| Crystal | Functional | Remark | Modulus of elasticity [GPa] |
|---|---|---|---|
| amorphous La–Te–O (28.6 at.% La, 9.5 at.% Te and 61.9 at.% O) | ML-r2SCAN+rVV10 | a learned potential made the glass | 64 |
| amorphous K32Te37S31 | ML-r2SCAN+rVV10 | a learned potential made the glass | 18.8 |
| amorphous Si76N24 oxynitride with 13% N | ML-r2SCAN+rVV10 | a learned potential made the glass | 91 |
| amorphous Si44Hf37Nb19 oxide | ML-r2SCAN+rVV10 | a learned potential made the glass | 81 |
| amorphous SiC:H (84 at.% Si, 6 at.% C and 10 at.% H, 2.347 g/cm3) | ML-r2SCAN+rVV10 | a learned potential made the glass | 116 |
| amorphous Zr41Co24B35 | ML-r²SCAN | a learned potential made the glass; the modulus is about 15% above a fully relaxed glass's | 151 |
| amorphous CoSe (atomic ratio Co:Se = 28:72) | ML-r2SCAN+rVV10 | a learned potential made the glass | 26.9 |
| amorphous Ta–Al–O (22.8 at.% Ta, 8 at.% Al and 69.1 at.% O) | ML-r2SCAN+rVV10 | a learned potential made the glass | 95 |
| amorphous Si–B–O–N (26.1 at.% Si, 10.1 at.% B, 56.8 at.% O and 7 at.% N) | ML-r2SCAN+rVV10 | a learned potential made the glass | 63 |
| amorphous NiAuIn (atomic ratio Ni:Au:In = 75:19:6) | ML-r²SCAN | a learned potential made the glass; the modulus is about 15% above a fully relaxed glass's | 95 |
| amorphous PbGeSe (atomic ratio Pb:Ge:Se = 8:34:58) | ML-r2SCAN+rVV10 | a learned potential made the glass | 21.8 |
| amorphous Ti73B21Zr6 | ML-r²SCAN | a learned potential made the glass; the modulus is about 15% above a fully relaxed glass's | 120 |
| amorphous Sc–Si–Zr–O–N (19.3 at.% Sc, 15 at.% Si, 5.1 at.% Zr, 43 at.% O and 17.5 at.% N) | ML-r2SCAN+rVV10 | a learned potential made the glass | 131 |
| amorphous Al88Nb12 oxide | ML-r2SCAN+rVV10 | a learned potential made the glass | 154 |
| amorphous Ti41Al31Bi28 oxide | ML-r2SCAN+rVV10 | a learned potential made the glass | 97 |
| amorphous Si–Ta–Al–O (21.6 at.% Si, 7.2 at.% Ta, 3.9 at.% Al and 67.2 at.% O) | ML-r2SCAN+rVV10 | a learned potential made the glass | 67 |
| amorphous Sn16Na84 | ML-r2SCAN+rVV10 | a learned potential made the glass | 20.7 |
| amorphous InGeSe (atomic ratio In:Ge:Se = 21:42:37) | ML-r2SCAN+rVV10 | a learned potential made the glass | 44.2 |
| amorphous Zr83Hf17 oxynitride with 16% N | ML-r2SCAN+rVV10 | a learned potential made the glass | 147 |
| amorphous Si93P7 oxide | ML-r2SCAN+rVV10 | a learned potential made the glass | 65 |
| amorphous FeNiW (atomic ratio Fe:Ni:W = 69:19:12) | ML-r²SCAN | a learned potential made the glass; the modulus is about 15% above a fully relaxed glass's | 155 |
| amorphous MgWTeSe (atomic ratio Mg:W:Te:Se = 27:24:33:16) | ML-r2SCAN+rVV10 | a learned potential made the glass | 45.8 |
| amorphous Hf–Al–O–N (26 at.% Hf, 13.4 at.% Al, 37.6 at.% O and 23 at.% N) | ML-r2SCAN+rVV10 | a learned potential made the glass | 167 |
| amorphous FeSiB (atomic ratio Fe:Si:B = 71:6:23) | ML-r²SCAN | a learned potential made the glass; the modulus is about 15% above a fully relaxed glass's | 187 |
| amorphous Ti–Si–B–Al–O (12.3 at.% Ti, 11.6 at.% Si, 7 at.% B, 4.2 at.% Al and 64.8 at.% O) | ML-r2SCAN+rVV10 | a learned potential made the glass | 69 |
| amorphous Sb27Zr8S65 | ML-r2SCAN+rVV10 | a learned potential made the glass | 22.7 |
| amorphous Si97Ge3 oxide | ML-r2SCAN+rVV10 | a learned potential made the glass | 67 |
| amorphous Sn–Al–Mg–Nb–O (16.7 at.% Sn, 8.3 at.% Al, 6.9 at.% Mg, 4.4 at.% Nb and 63.7 at.% O) | ML-r2SCAN+rVV10 | a learned potential made the glass | 130 |
| amorphous Zn51Ge32Mo12Mg5 oxide | ML-r2SCAN+rVV10 | a learned potential made the glass | 76 |
| amorphous Al–Ta–Hf–O (12.8 at.% Al, 10.5 at.% Ta, 10.5 at.% Hf and 66.3 at.% O) | ML-r2SCAN+rVV10 | a learned potential made the glass | 129 |
| amorphous SbSe (atomic ratio Sb:Se = 23:77) | ML-r2SCAN+rVV10 | a learned potential made the glass | 16.9 |
| amorphous Sb46Al44Sn10 oxide | ML-r2SCAN+rVV10 | a learned potential made the glass | 124 |